Surrogate-model predictions

compound	functional	remark	work of separation [J/m²]
Tl(0001) coating on B-terminated YB₂(0001)	estimated r2SCAN+rVV10	this method has passed no lab check, and failed one on pairs that react	2.11
Pm-3m TbMg(111) on Pnma YAlO3(110)	estimated r2SCAN+rVV10	this method failed a lab check: work of separation	1.98
TiCoSb(110)/Ca₂PI(0001) stack	estimated r2SCAN+rVV10	-	0.62
RuAl(110) coating on Pd₂Si(0001)	estimated r2SCAN+rVV10	this method has passed no lab check, and failed one on pairs that react	3.55
Ag(001) coating on WC-terminated W₂C(110)	estimated r2SCAN+rVV10	this method has passed no lab check, and failed one on pairs that react	2.37
Sr(001) coating on N-terminated Ta₂N(0001)	estimated r2SCAN+rVV10	this method has passed no lab check, and failed one on pairs that react	1.84
LuVO₄(100)/CaAgP(10-10) stack	estimated r2SCAN+rVV10	-	0.87
RuAl(110) coating on B-terminated ScB₂(11−21)	estimated r2SCAN+rVV10	this method has passed no lab check, and failed one on pairs that react	4.19